Approximate values from a learned model for materials that may not exist.

Ga$_{7}$Al$_{7}$BiAs$_{13}$ (R3), temp. 300 K
functional: ML-r2SCAN
lattice contribution to thermal conductivity in the isotopically pure limit: 21.6 W/m·K